Task: estimate the ML-r2SCAN+rVV10 with HSE06 band edges result for monolayer α-In2Se3 (octahedral In down) supported on Pb(110) (remark: this method failed a lab check).
Answer: ΦBn -0.51 eV

Task: estimate the ML-r2SCAN result for Ca2TaN3 [P-1].
Answer: static dielectric constant 14.3

Q: What does ML-r2SCAN with HSE06 band edges give for the point defect As_Ge in ordered BeGe0.5Si0.5N2 [I-4] (in the growth environment that most promotes this defect) (remark: further charges may be stable)?
A: The formation energy ΔEf with the Fermi level at the center of the bandgap is 1.62 eV.

Q: What does ML-HSE06 + spin-orbit coupling give for In0.3125Al0.5Ga0.1875As/In0.25Al0.75As on a (001) In0.375Ga0.625As substrate (remark: this method failed a lab check)?
A: The CBO (In0.25Al0.75As − In0.3125Al0.5Ga0.1875As) is 0.23 eV.

Q: What does ML-r2SCAN give for Mn2V4Ga11Co3 [P1]?
A: The resistivity ρ at 300 K is 112 micro-ohm cm.

Q: What does an ML model of a learned potential give for 56.5Al2O3–17.4La2O3–15.7MgO–10.4SiO2 glass (mol%)?
A: The mass per unit volume is 3.76 g/cc.

Task: estimate the ML-r2SCAN with HSE06's shift result for amorphous Ni90Al10 oxide (remark: a learned potential made the glass; this method failed a lab check).
Answer: predicted optical band gap (Tauc) 3.95 eV

Q: What does ML-HSE06 give for the point defect Hf_O in Y2CuHfO6 [Pmc21] (remark: further charges may be stable)?
A: The (0/1+) defect level above the top of the valence band is 2.49 eV.

Q: What does ML-r2SCAN+rVV10 give for 71.1HfO2–15.5PbO–10.3SiO2–3.1P2O5 glass (mol%) (remark: a learned potential made the glass)?
A: The density (d) is 8.09 g/cc.

Task: estimate the ML-r2SCAN result for the (100) surface of Ti2FeIr [Fm-3m].
Answer: workfunction 3.93 eV

Q: What does ML-r2SCAN+rVV10 give for SrIn8Bi6 [R-3]?
A: The formation enthalpy is -0.11 eV per atom.

Task: estimate the ML-r2SCAN+rVV10 result for the KRb2LaS3 (101) surface [P21/m].
Answer: ionization energy 3.68 eV

Q: What does ML-r2SCAN give for the point defect Vac_O^0 in Y2ScGe3B3O15 [P-1] (O-rich chemical potentials)?
A: The formation enthalpy is 4.01 eV.

Q: What does ML-r2SCAN give for the (310) surface of KCo4Sb12 [Im-3]?
A: The surface energy is 0.77 J/m^2.

Q: What does ML-HSE06 + spin-orbit coupling give for GaSb/In0.625Ga0.375As on GaP0.25Sb0.75(110) (remark: this method failed a lab check)?
A: The VBO (GaSb − In0.625Ga0.375As) is 0.80 eV.

Q: What does ML-HSE06 give for the Li6CoSe4 (10-10) surface [P63mc] (from the bulk band edges)?
A: The ionization energy is 5.08 eV.

Task: estimate the ML-r2SCAN result for K2Ti3O7 [P43212].
Answer: G-modulus 38.7 GPa

Task: estimate the ML-r2SCAN result for ZnAlCrS4 [P3m1].
Answer: direction-averaged phonon thermal conductivity of the isotopically pure crystal at 300 K from the Boltzmann transport equation with r2SCAN 13.9 W/m-K

Task: estimate the ML-r2SCAN result for Zn7Ag7Sn6Pt2 [C2/m].
Answer: bulk modulus B0 88 GPa

Q: What does ML-r2SCAN give for the Y4Sc9As3N6 (11-20) surface [R3]?
A: The surface energy is 1.39 J/m^2.

Q: What does ML-r2SCANh give for ZrGe53 [F-43m]?
A: The formation enthalpy is 0.02 eV per atom.

Task: estimate the ML-r2SCAN with HSE06's shift result for Si0.58Sr0.27Hf0.15O1.237N0.329 glass (remark: a learned potential made the glass; this method failed a lab check).
Answer: predicted optical band gap (Tauc) 4.87 eV

Q: What does ML-r2SCAN+rVV10 give for YbBi2 [Cmcm]?
A: The unscreened plasma frequency is 4.29 eV.

Q: What does ML-r2SCAN+rVV10 with HSE06 band edges give for monolayer WSi2N4 supported on IrO2(110) (remark: this method failed a lab check)?
A: The ΦBn is 2.16 eV.

Task: estimate the ML-r2SCAN+rVV10 result for CdBi3 [Imm2].
Answer: unscreened plasma frequency 5.88 eV

Q: What does ML-r2SCAN give for the TiTa2Au3Re4 (11-23) surface [R-3m]?
A: The workfunction is 4.60 eV.

Task: estimate the ML-r2SCAN result for I in Ag at 650 K.
Answer: grain-boundary segregation free energy ΔG_seg -0.62 eV

Q: What does ML-r2SCAN give for the a-SiO2/a-HfO2 heterostructure with a ternary oxide interlayer of 75 cation% Sn and 25 cation% In (remark: a learned potential made the glass; this method failed a lab check; the HfO2 is largely crystalline)?
A: The ΔVth is -0.043 V.

Task: estimate the ML-r2SCAN+rVV10 result for CaSrS2 [P4/nmm] (remark: without LO-TO splitting).
Answer: highest-frequency Γ mode without LO–TO splitting 283 cm^-1

Q: What does ML-r2SCAN+rVV10 give for RbK3Li2Sb2 [Pm]?
A: The mh* is 2.00 m0.

Task: estimate the ML-r2SCAN+U result for ZnNi3B4O10 [R3m].
Answer: formation enthalpy -2.09 eV per atom

Q: What does ML-r2SCAN give for the SrCuGe (011) surface [C2/m]?
A: The surface energy is 0.73 J/m^2.